- SrSi (#14): ML-HSE06 estimated band gap 0.00 eV